Machine-learning estimates, not calculations

Formula	Theory	Remark	W_sep [J m-2]
cubic SrF2 (111) covered by monoclinic CuAl (001)	ML-predicted r²SCAN+rVV10	this method failed a lab check: work of separation	0.6
tetragonal Hf2Si (211) covered by cubic Co2MnGa (111)	ML-predicted r²SCAN+rVV10	-	4.5
RuAl (110)/BaO-terminated BaZrO3 (001) stack	ML-predicted r²SCAN+rVV10	this method failed a lab check: a work of adhesion's change between two substrates	0.98
tetragonal TiSb2 (110) covered by cubic SrTl (111)	ML-predicted r²SCAN+rVV10	-	1.72
rock-salt NaI (100) covered by hexagonal BeO (11-20)	ML-predicted r²SCAN+rVV10	-	0.29
Pm-3m Ti3AlN(111) on P-3m1 Tm2O2S(0001)	ML-predicted r²SCAN+rVV10	this method failed a lab check: work of separation	2.63
β-KBiS2 (11-20) covered by cubic Cs2PtCl6 (100)	ML-predicted r²SCAN+rVV10	-	0.3
orthorhombic Sr2PdO3 (001) covered by CsCl-type HoHg (110)	ML-predicted r²SCAN+rVV10	this method failed a lab check: work of separation	1.68
cubic SrMg (110) covered by TiSi2 (001) [Fddd]	ML-predicted r²SCAN+rVV10	-	1.75
orthorhombic Ta3N5 (110) covered by monoclinic AlGa3N4 (010) [wurtzite (11-20)]	ML-predicted r²SCAN+rVV10	-	1.8
cubic HoTl (110) covered by cubic RuAl (100)	ML-predicted r²SCAN+rVV10	-	4.07
P63/mmc NiSb(10-10) on Pm-3m LaPd3(100)	ML-predicted r²SCAN+rVV10	-	2.62
Pbcn V2C(010) on Fm-3m Al(111)	ML-predicted r²SCAN+rVV10	-	3.57
monoclinic In6S7 (001) covered by tetragonal TiGa3 (112)	ML-predicted r²SCAN+rVV10	this method failed a lab check: work of separation	1.03
TaN (10-10) [P-62m] covered by B2 YAg (100)	ML-predicted r²SCAN+rVV10	-	4.1
body-centered tetragonal In (101) covered by CsCl-type HoHg (110)	ML-predicted r²SCAN+rVV10	-	1.69
hexagonal MgTe (10-10) covered by WC-type MoP (10-11)	ML-predicted r²SCAN+rVV10	this method failed a lab check: work of separation	1.23
tetragonal CuAl2 (211) covered by B2 TiTc (110)	ML-predicted r²SCAN+rVV10	-	3.95
Ag (111)/MgB2 (10−11) stack	ML-predicted r²SCAN+rVV10	this method has passed no lab check, and failed one on pairs that react	1.9
orthorhombic Ir3Si4 (100) covered by monoclinic Ti8Se3 (001)	ML-predicted r²SCAN+rVV10	-	3.33
tetragonal ZrO2 (101) covered by trigonal ZrS2 (0001)	ML-predicted r²SCAN+rVV10	-	0.46
α-V3S (110) covered by cubic LuMg (111)	ML-predicted r²SCAN+rVV10	-	2.53
P63/m Nb3S4(10-10) on Fd-3m ZnAl2S4(110)	ML-predicted r²SCAN+rVV10	this method failed a lab check: work of separation	1.01
fcc Ag (111) covered by C15 HfMo2 (110)	ML-predicted r²SCAN+rVV10	-	2.98